These calculated values have been blurred a little, so none is exact.

Note that the approximate r2SCAN+rVV10 with HSE06 band edges hole barrier from the lower sheet into the upper for WSTe on WSe2 (remark: this method failed a lab check: barrier for holes) is -0.7 eV.
For In2Se3-oct on HfSeS (remark: this method failed a lab check: barrier for holes), the hole barrier from the lower sheet into the upper expected from approximate r2SCAN+rVV10 with HSE06 band edges is about 1.27 eV.
The approximate r2SCAN+rVV10 with HSE06 band edges prediction for the hole barrier from the lower sheet into the upper of BiI3 on PtSTe (remark: this method failed a lab check: barrier for holes) is about 2.3 eV.
The predicted hole barrier from the lower sheet into the upper for the 2D heterostructure HfNCl/GaGeTe (remark: this method failed a lab check: barrier for holes), using approximate r2SCAN+rVV10 with HSE06 band edges, is 2.84 eV.
With the approximate r2SCAN+rVV10 with HSE06 band edges functional, the hole barrier from the lower sheet into the upper for PtSe2 on WS2 (remark: this method failed a lab check: barrier for holes) works out to -0.11 eV.
